Estimates for ideal, clean interfaces

Calculations on cubic Nb3Pt(100)/cubic lanthanum nitride (100) with surrogate r2SCAN+rVV10 (remark: this method failed a lab check: work of separation) yield a work of separation of 2.54 J/m².
Calculations on orthorhombic Ca3VN3(100)/rhombohedral MgPdF6(01-12) with surrogate r2SCAN+rVV10 yield a work of separation of 4.93 J/m².
With surrogate r2SCAN+rVV10, we obtain for P42/mnm CoGa3(100) on Fm-3m Co2FeAl(100) a work of separation of 3.95 J/m².
With surrogate r2SCAN+rVV10, we obtain for monoclinic Pd5B2(100)/tetragonal PdHg(110) a work of separation of 2.52 J/m².
With surrogate r2SCAN+rVV10, we obtain for Pm-3n Nb3Sn(111) on P63/m Sr3GaN3(0001) (remark: this method failed a lab check: work of separation) a work of separation of 3.43 J/m².
With surrogate r2SCAN+rVV10, we obtain for Fm-3m LaTe(100) on R-3 Mo3Te4(10-11) a work of separation of 1.28 J/m².
Calculations on tetragonal TaMoN(001)/D03 triiron aluminide (100) with surrogate r2SCAN+rVV10 yield a work of separation of 2.61 J/m².
Calculations on Pm-3m HoRh(110) on P21/c Ag2SiS3(001) with surrogate r2SCAN+rVV10 (remark: this method failed a lab check: work of separation) yield a work of separation of 1.86 J/m².
With surrogate r2SCAN+rVV10, we obtain for Pm-3m KMgF3(110) on F-43m ZnS(110) a work of separation of 0.8 J/m².
Calculations on rock-salt thorium monophosphide (100)/trigonal barium antimonate (11-20) with surrogate r2SCAN+rVV10 (remark: this method failed a lab check: work of separation) yield a work of separation of 2.78 J/m².
Calculations on rhombohedral SrCeN2(10-14)/cubic yttrium dititanate (100) with surrogate r2SCAN+rVV10 yield a work of separation of 1.28 J/m².
With surrogate r2SCAN+rVV10, we obtain for titanium(0001) bonded to rutile-type iridium oxide (101) (remark: this method has passed no lab check, and failed one on pairs that react) a work of separation of 7.01 J/m².
With surrogate r2SCAN+rVV10, we obtain for cubic ScPd3(111)/hexagonal titanium(10-11) a work of separation of 4.01 J/m².
Calculations on titanium(0001) bonded to delafossite-type PdCoO2(01−12) with surrogate r2SCAN+rVV10 (remark: this method has passed no lab check, and failed one on pairs that react) yield a work of separation of 4.93 J/m².
With surrogate r2SCAN+rVV10, we obtain for 4H silicon carbide (0001)B/cuprite cuprous oxide (111) a work of separation of 2.46 J/m².
Calculations on hexagonal ruthenium(10-10)/rhombohedral indium fluoride (10-14) with surrogate r2SCAN+rVV10 (remark: this method failed a lab check: work of separation) yield a work of separation of 1.47 J/m².
Calculations on hcp erbium(0001)/titanium disilicide (010) [Cmcm] with surrogate r2SCAN+rVV10 yield a work of separation of 3.68 J/m².
With surrogate r2SCAN+rVV10, we obtain for orthorhombic Pd2B(101)/rutile iridium oxide (100) a work of separation of 2.33 J/m².
Calculations on antiperovskite Ti3InN(111)/cubic calcium(111) with surrogate r2SCAN+rVV10 yield a work of separation of 2.03 J/m².
Calculations on Hf(0001) on PdSi(011) (MnP structure) with surrogate r2SCAN+rVV10 (remark: this method has passed no lab check, and failed one on pairs that react) yield a work of separation of 3.72 J/m².
Calculations on tetragonal InPS4(100)/rock-salt nickel oxide (100) with surrogate r2SCAN+rVV10 yield a work of separation of 0.61 J/m².
With surrogate r2SCAN+rVV10, we obtain for cubic potassium chloride (100)/cubic beryllium sulfide (100) a work of separation of 0.58 J/m².
Calculations on cobalt aluminide (110) bonded to FeB-type titanium monoboride (210) with surrogate r2SCAN+rVV10 (remark: this method has passed no lab check, and failed one on pairs that react) yield a work of separation of 4.46 J/m².
With surrogate r2SCAN+rVV10, we obtain for orthorhombic nickel monosilicide (001)/rhombohedral cesium dichloroiodide (01-12) (remark: this method failed a lab check: work of separation) a work of separation of 1.1 J/m².
With surrogate r2SCAN+rVV10, we obtain for monoclinic tantalum diarsenide (20-1)/hexagonal ZrNi3(10-10) a work of separation of 3.48 J/m².
Calculations on tetragonal HfSiS(001)/cubic Pd16S7(110) with surrogate r2SCAN+rVV10 yield a work of separation of 1.43 J/m².
With surrogate r2SCAN+rVV10, we obtain for antifluorite dirhodium phosphide (100)/tetragonal Zr3GeO8(001) (remark: this method failed a lab check: work of separation) a work of separation of 1.79 J/m².
With surrogate r2SCAN+rVV10, we obtain for C15 YPt2(110)/rhombohedral calcium cyanamide (01-12) (remark: this method failed a lab check: work of separation) a work of separation of 1.12 J/m².
With surrogate r2SCAN+rVV10, we obtain for zircon-type hafnium silicate (100)/fluorite thorium dioxide (111) a work of separation of 1.28 J/m².
With surrogate r2SCAN+rVV10, we obtain for β-W(100)/rhombohedral bismuth selenide (0001) (remark: this method failed a lab check: work of separation) a work of separation of 2.27 J/m².
With surrogate r2SCAN+rVV10, we obtain for orthorhombic Zr3AlN(021)/cubic cobalt disilicide (111) a work of separation of 3.77 J/m².
Calculations on orthorhombic zirconium digermanide (001)/hexagonal LaGa2(10-12) with surrogate r2SCAN+rVV10 yield a work of separation of 1.82 J/m².